Machine-learning estimates, not calculations

We ran ML-estimated r2SCAN+rVV10 on P21/c Ca3WO6(001) on P21/c Pb2O3(10-1) and found that its work of separation is 1.29 J/m^2.
When Pb(111) on a SrMoO4(112) substrate is calculated with ML-estimated r2SCAN+rVV10 (remark: this method failed a lab check: a work of adhesion's change between two substrates), the work of separation is 0.41 J/m^2.
When rock-salt NaI(110) with a hexagonal Pd2Ge(11-21) overlayer is calculated with ML-estimated r2SCAN+rVV10 (remark: this method failed a lab check: work of separation), the work of separation is 0.57 J/m^2.
We ran ML-estimated r2SCAN+rVV10 on Cmcm Nb2B3(010) on P-3m1 MgCl2(0001) (remark: this method failed a lab check: work of separation) and found that its work of separation is 0.43 J/m^2.
When tetragonal BAsO4(100) with an α-V2C(111) overlayer is calculated with ML-estimated r2SCAN+rVV10 (remark: this method failed a lab check: work of separation), the work of separation is 2.54 J/m^2.
We ran ML-estimated r2SCAN+rVV10 on monoclinic Y2Si2O7(110) with an orthorhombic ScSi(010) overlayer (remark: this method failed a lab check: work of separation) and found that its work of separation is 1.19 J/m^2.
We ran ML-estimated r2SCAN+rVV10 on cubic Ca(111) with a fcc Cu(110) overlayer and found that its work of separation is 2.43 J/m^2.
We ran ML-estimated r2SCAN+rVV10 on Fm-3m InTe(111) on Cmcm CrB(021) and found that its work of separation is 2.47 J/m^2.
We ran ML-estimated r2SCAN+rVV10 on orthorhombic TiGe2(111) with a tetragonal NbAs(001) overlayer and found that its work of separation is 3.42 J/m^2.
When cubic Sc3InN(110) with a cubic LaNi2(111) overlayer is calculated with ML-estimated r2SCAN+rVV10, the work of separation is 2.62 J/m^2.
We ran ML-estimated r2SCAN+rVV10 on Mg(0001) on a polar orthorhombic hafnia-type ZrO2(100) substrate (remark: this method failed a lab check: a work of adhesion's change between two substrates) and found that its work of separation is 1 J/m^2.
When fcc Au(111) with a B2 YAg(110) overlayer is calculated with ML-estimated r2SCAN+rVV10, the work of separation is 2.88 J/m^2.
We ran ML-estimated r2SCAN+rVV10 on tetragonal YB4(100) with a cubic MgAu(111) overlayer and found that its work of separation is 2.2 J/m^2.
We ran ML-estimated r2SCAN+rVV10 on I4/mmm WSi2(001) on Fm-3m LiF(100) (remark: this method failed a lab check: work of separation) and found that its work of separation is 0.19 J/m^2.
When cubic ZrO2(111) with a monoclinic Nb6C5(11-1) overlayer is calculated with ML-estimated r2SCAN+rVV10 (remark: this method failed a lab check: work of separation), the work of separation is 1.92 J/m^2.
When trigonal BaZnO2(10-10) with a TiO2(110) (P42/mnm) overlayer is calculated with ML-estimated r2SCAN+rVV10, the work of separation is 2.02 J/m^2.